Machine-learning estimates, not calculations

crystal  symmetry  case  functional  pairing energy (energy cost of separating the pair) for neutral pair from neutral constituents [eV]
α-quartz germania  P3121  Na–Sn defect pair (Na_i–Sn_Ge)  ML-predicted HSE  0.59